Machine-learned estimates follow: all values approximate what the named method would give, and none is a calculation or measurement. Some random noise has been added.

Density functional theory with ML-HSE06 hybrid DFT puts the association energy for neutral pair from neutral constituents (positive means attraction) for Cr on Ge's site next to Sb on Ge's site in zinc-blende SiGe (F-43m, an ordered alloy) at 1.5 eV.
We consider the C_i defect in the interfacial region of Bi/Si(111) (remark: an idealized interface), for which the ML-r2SCAN meta-GGA segregation energy per atom (most stable interface position minus a position inside the semiconductor) is -1.0 eV.
Modelling the dopant-decorated vacancy P3SeV in diamond-cubic germanium (Fd-3m, no. 227) with ML-HSE06 hybrid DFT, one finds that the cluster binding energy (isolated neutral vacancy and dopants minus the neutral cluster) is 6.6 eV.
Our ML-HSE06 hybrid DFT estimate of the E<sub>b</sub> (energy cost of separating the pair) for neutral defects for the O–Ni complex (O<sub>i</sub>–Ni<sub>i</sub>) in zinc-blende SiGe (F-43m, long-range-ordered alloy) is 0.9 eV.
Going by ML-r2SCAN+rVV10, the work of separation for the CuPd(110)/Mo2N(001) junction incorporating C at a dose of 8.3e14 cm^-2 (remark: this method has passed no lab check, and failed one on pairs that react) should be 1.4 J m⁻².
[ML-r2SCAN+rVV10] The relaxed film-substrate work of separation for Ir(111)/MgWO4(010) with 8.0 atoms of Cr per square nanometre between film and substrate (remark: this method failed a lab check: a work of adhesion's change between two substrates) is 1.9 J m⁻².
Within ML-HSE06 hybrid DFT, the complex binding energy for neutral pair from neutral constituents (positive = bound) for a Br–Hf defect pair (Br_{Ge}–Hf_{i}) in diamond-cubic germanium comes to 2.52 eV.
In this work, the capture energy (drop in energy on adding one neutral interstitial to the neutral cluster) for interstitial Cr trapped by a vacant site bordered by four P in substitutional positions in elemental silicon-I at the ML-HSE06 hybrid DFT level is 2.1 eV.
The ML-HSE06 hybrid DFT data give the interstitial trapping energy for elemental silicon-I containing an interstitial Zn atom attached to a cluster of two Ga substituted next to a vacancy (remark: all defects neutral) as about 3.62 eV.
ML-HSE06 hybrid DFT | an extra Au atom on the monolayer with C substituting for Se as its nearest neighbour in WSe2 monolayer | binding energy (neutral pair relative to its separate neutral parts, positive if bound) | 1.8 eV
For the Cu(111)/B2O3(01-11) interface after the addition of N at a dose of 6.4e14 cm^-2 (remark: this method failed a lab check: a work of adhesion's change between two substrates), the work of separation (relaxed separated slabs minus the joined interface, per unit area, with the impurity on its preferred side) at the ML-r2SCAN+rVV10 level of theory is about 0.3 J m⁻².
The ML-HSE06 hybrid DFT number for the Eb (positive if bound) for neutral defects of the aluminum self-interstitial paired with aluminum-site molybdenum in rhombohedral LAO is about 2.0 eV.
In the ML-HSE06 hybrid DFT description of Ni_Si-Te_O in sinoite (Si2N2O), the association energy (neutral pair from neutral constituents, energy cost of separating the pair) is 2.0 eV.
With ML-r2SCAN meta-GGA, the segregation energy (best interface site versus semiconductor bulk, negative values favour pile-up) for an interstitial Ag atom at the interface of SiGe(110) with an overlayer of Ni3B (relaxed from COD 8102955) (remark: an idealized interface) is -2.5 eV.
